Estimates for ideal, clean interfaces

compound & functional & remark & work per unit area to separate the interface into two free surfaces [J m⁻²] \\
\hline
I4/mmm Gd2BiO2(001) on Cmcm La3TaO7(001) & surrogate r2SCAN+rVV10 & this method failed a lab check: work of separation & 2.05 \\
P6/mmm titanium diboride (10-11)/Cmcm CaTi2O4(010) & surrogate r2SCAN+rVV10 & - & 2.12 \\
P4_2/mnm manganese dioxide (110)/F-43m zinc sulfide (100) & surrogate r2SCAN+rVV10 & - & 1.04 \\
R-3m PtCoO2(0001)/I-42d copper gallium diselenide (103) & surrogate r2SCAN+rVV10 & this method failed a lab check: work of separation & 3.35 \\